Estimates for ideal, clean interfaces

Calculations on Ta2AlC(0001) [P6_3/mmc]/InTe(100) [Fm-3m] with ML-predicted r2SCAN+rVV10 yield a separation work of 2.57 J/m2. With ML-predicted r2SCAN+rVV10, we obtain for P-6m2 WN(10-12) on F-43m InAs(110) (remark: this method failed a lab check: work of separation) a separation work of 2.27 J/m2. With ML-predicted r2SCAN+rVV10, we obtain for I4/mcm Ta2B(211) on P-6m2 LiPd(0001) a separation work of 4.01 J/m2. Calculations on RuO2(110) [P4_2/mnm]/Ag3PS4(010) [Pmn2_1] with ML-predicted r2SCAN+rVV10 (remark: this method failed a lab check: work of separation) yield a separation work of 0.93 J/m2. Calculations on P6222 NbSi2(10-10) on Fddd InOF(011) with ML-predicted r2SCAN+rVV10 (remark: this method failed a lab check: work of separation) yield a separation work of 2.01 J/m2. With ML-predicted r2SCAN+rVV10, we obtain for Ti9Se2(010) [Pbam]/BN(0001) [P6_3/mmc] (remark: this method failed a lab check: work of separation) a separation work of 0.3 J/m2. Calculations on Ti2C(111) [Fd-3m]/Ag3Sn(100) [Pmmn] with ML-predicted r2SCAN+rVV10 yield a separation work of 3.52 J/m2. Calculations on Pm-3m HoTl(111) on Im-3m Nb(110) with ML-predicted r2SCAN+rVV10 yield a separation work of 2.75 J/m2. With ML-predicted r2SCAN+rVV10, we obtain for Fm-3m NiSi2(111) on C2/c Bi2Ti4O11(20-1) (remark: this method failed a lab check: work of separation) a separation work of 0.97 J/m2. With ML-predicted r2SCAN+rVV10, we obtain for TbAs(100) [Fm-3m]/NiSb(10-11) [P6_3/mmc] a separation work of 1.79 J/m2. With ML-predicted r2SCAN+rVV10, we obtain for TbHg(111) [Pm-3m]/MgTiO3(0001) [R-3] (remark: this method failed a lab check: work of separation) a separation work of 2.24 J/m2. With ML-predicted r2SCAN+rVV10, we obtain for KErTe2(10-14) [R-3m]/Ca2Ge(100) [Pnma] a separation work of 0.86 J/m2. With ML-predicted r2SCAN+rVV10, we obtain for Mo(100) [Im-3m]/HgIn(10-14) [R-3m] a separation work of 2.99 J/m2. Calculations on GaSb(110) [F-43m]/NaI(110) [Fm-3m] with ML-predicted r2SCAN+rVV10 yield a separation work of 0.49 J/m2. With ML-predicted r2SCAN+rVV10, we obtain for NbP(101) [I4_1md]/CdS(100) [F-43m] (remark: this method failed a lab check: work of separation) a separation work of 2.41 J/m2. Calculations on Ga(001) [Cmce]/Bi2SiO5(100) [Cmc2_1] with ML-predicted r2SCAN+rVV10 (remark: this method failed a lab check: work of separation) yield a separation work of 0.86 J/m2. Calculations on BaGeF6(10-10) [R-3m]/InBr(010) [Cmcm] with ML-predicted r2SCAN+rVV10 yield a separation work of 0.23 J/m2. With ML-predicted r2SCAN+rVV10, we obtain for LiPd(10-10) [P-6m2]/BeSe(110) [F-43m] (remark: this method failed a lab check: work of separation) a separation work of 1.17 J/m2. With ML-predicted r2SCAN+rVV10, we obtain for Al(100) [Fm-3m]/CaZnF4(001) [I4_1/a] (remark: this method failed a lab check: work of separation) a separation work of 0.76 J/m2. Calculations on RuAl(110) [Pm-3m]/LiZnP(110) [F-43m] with ML-predicted r2SCAN+rVV10 (remark: this method failed a lab check: work of separation) yield a separation work of 2.49 J/m2. With ML-predicted r2SCAN+rVV10, we obtain for MoP(0001) [P-6m2]/Hf(10-11) [P6_3/mmc] a separation work of 5.26 J/m2. With ML-predicted r2SCAN+rVV10, we obtain for TaO2(100) [P4_2/mnm]/ScGe2(001) [Cmcm] a separation work of 1 J/m2. Calculations on Pt(001) deposited on Mo-terminated CuAl2-type Mo2B(001) with ML-predicted r2SCAN+rVV10 (remark: this method has passed no lab check, and failed one on pairs that react) yield an ideal work of separation (W_sep) of 6.16 J/m2. With ML-predicted r2SCAN+rVV10, we obtain for Fm-3m Ir(100) on Pnnm In4Se3(010) (remark: this method failed a lab check: work of separation) a separation work of 1.56 J/m2. With ML-predicted r2SCAN+rVV10, we obtain for Cu3Au(111) deposited on fluorite-type CeO2(111) (remark: this method failed a lab check: a work of adhesion's change between two substrates) an ideal work of separation (W_sep) of 1.05 J/m2. Calculations on Cr3C2(101) [Pnma]/ScAl3(100) [Pm-3m] with ML-predicted r2SCAN+rVV10 yield a separation work of 3.66 J/m2. With ML-predicted r2SCAN+rVV10, we obtain for ZnO(11-20) [P6_3mc]/WSe2(0001) [P6_3/mmc] a separation work of 0.44 J/m2. With ML-predicted r2SCAN+rVV10, we obtain for ZnO2H2(101) [P2_12_12_1]/Cs2HgO2(001) [I4/mmm] a separation work of 0.46 J/m2. With ML-predicted r2SCAN+rVV10, we obtain for Fm-3m Ag(100) on Pm-3m SrHg(110) a separation work of 1.67 J/m2. Calculations on AuZn(100) [Pm-3m]/Ta3Al2C(100) [P4_132] with ML-predicted r2SCAN+rVV10 yield a separation work of 3.71 J/m2. With ML-predicted r2SCAN+rVV10, we obtain for Fm-3m CoSi2(111) on Pm-3m PdCu3(110) a separation work of 3.44 J/m2. Calculations on Pt3Ge2(101) [Pnma]/Ni2Ge(100) [Pnma] with ML-predicted r2SCAN+rVV10 yield a separation work of 2.42 J/m2.